At the ML-r2SCAN with HSE06 band edges level, a S atom occupying a N lattice site in MoN₂ (P6₃/mmc) (remark: further charges may be stable) shows a (+/0) level's depth below the conduction band minimum of 0.08 eV.
According to ML-r2SCAN with HSE06 band edges, a N atom occupying an O lattice site in MoMgO₄ (C2/m) (remark: further charges may be stable) has a (+/0) level's depth below the conduction band minimum of 4.25 eV.
At the ML-DD-RSH-CAM level, a F atom occupying a Se lattice site in SiSe₂ (P3̄m1) (remark: further charges may be stable) shows a (+/0) level's depth below the conduction band minimum of 0.04 eV.
According to ML-hybrid DFT (HSE06), an Al atom occupying an Y lattice site in YBS₃O₁₂ (C2/c) (remark: further charges may be stable) has a (+/0) level's depth below the conduction band minimum of 6.52 eV.
According to ML-hybrid DFT (HSE06), a Cd-on-Na antisite in AlCdNaSe₃ (Cm) (remark: further charges may be stable) has a (+/0) level's depth below the conduction band minimum of 0.07 eV.
At the ML-r2SCAN with HSE06 band edges level, Se on N's site in LiGe3N4 (Pca21) (remark: further charges may be stable) shows a (+/0) level's depth below the conduction band minimum of 0.86 eV.
According to ML-r2SCAN with HSE06 band edges, a Cr-on-Ba antisite in Cr₂Th₂HfBa₃O₁₂ (Cmc2₁) (remark: further charges may be stable) has a (+/0) level's depth below the conduction band minimum of 2.44 eV.
At the ML-DD-RSH-CAM level, a P atom occupying a Si lattice site in olivine-type Ca₂SiSe₄ (remark: further charges may be stable) shows a (+/0) level's depth below the conduction band minimum of 1.57 eV.
According to ML-hybrid DFT (HSE06), Al on Zn's site in Zn4TeSe3 (R3m) (remark: further charges may be stable) has a (+/0) level's depth below the conduction band minimum of 0.01 eV.
According to ML-r2SCAN+rVV10 with HSE06 band edges, a Se-on-Hg antisite in Hg₃MgSe₄ (P4̄3m) (remark: further charges may be stable) has a (+/0) level's depth below the conduction band minimum of 0.38 eV.
At the ML-r2SCAN with HSE06 band edges level, a native Ag interstitial in SbAgS₂ (P2₁2₁2₁) (remark: further charges may be stable) shows a (+/0) level's depth below the conduction band minimum of 0.31 eV.
At the ML-r2SCAN+rVV10 with HSE06 band edges level, a Sr atom occupying an Ag lattice site in In₂Ag₂Te₃S (C2) (remark: further charges may be stable) shows a (+/0) level's depth below the conduction band minimum of 0.00 eV.
At the ML-r2SCAN with HSE06 band edges level, a B vacancy in Ga₄B₆O₁₅ (R3) (remark: further charges may be stable) shows a (+/0) level's depth below the conduction band minimum of 4.72 eV.
According to ML-hybrid DFT (HSE06), a H interstitial defect in VCa₂N₃ (Cmc2₁) (remark: further charges may be stable) has a (+/0) level's depth below the conduction band minimum of 0.77 eV.
According to ML-r2SCAN with HSE06 band edges, a Ga atom occupying a Mg lattice site in CaMgO₂ (Pmc2₁) (remark: further charges may be stable) has a (+/0) level's depth below the conduction band minimum of 0.61 eV.
According to ML-r2SCAN with HSE06 band edges, a N atom occupying an O lattice site in Sr₆YRhB₆O₁₈ (R3̄) (remark: further charges may be stable) has a (+/0) level's depth below the conduction band minimum of 3.81 eV.
At the ML-hybrid DFT (HSE06) level, a S atom occupying a P lattice site in Na₃BP₂ (P2₁/c) (remark: further charges may be stable) shows a (+/0) level's depth below the conduction band minimum of 0.96 eV.
At the ML-hybrid DFT (HSE06) level, a Cl atom occupying a S lattice site in NbS₃ (P2₁/c) (remark: further charges may be stable) shows a (+/0) level's depth below the conduction band minimum of 0.75 eV.
At the ML-hybrid DFT (HSE06) level, a S atom occupying an As lattice site in Sr₃As₄ (Fdd2) (remark: further charges may be stable) shows a (+/0) level's depth below the conduction band minimum of 0.69 eV.
At the ML-hybrid DFT (HSE06) level, a P vacancy in AuCs₂P (Cmcm) (remark: further charges may be stable) shows a (+/0) level's depth below the conduction band minimum of 0.04 eV.
According to ML-r2SCAN+rVV10 with HSE06 band edges, a F atom occupying a Se lattice site in HgSe (P3₂21) (remark: further charges may be stable) has a (+/0) level's depth below the conduction band minimum of 0.25 eV.
According to ML-hybrid DFT (HSE06), an O-on-N antisite in Si₂GeN₂O₃ (P321) (remark: further charges may be stable) has a (+/0) level's depth below the conduction band minimum of 1.68 eV.
According to ML-r2SCAN with HSE06 band edges, a Mg-on-Ba antisite in 6H-perovskite MgBa₃Sb₂O₉ (remark: further charges may be stable) has a (+/0) level's depth below the conduction band minimum of 4.28 eV.
According to ML-r2SCAN with HSE06 band edges, an O vacancy in SrMo₄O₁₆P₂ (I4̄2m) (remark: further charges may be stable) has a (+/0) level's depth below the conduction band minimum of 2.08 eV.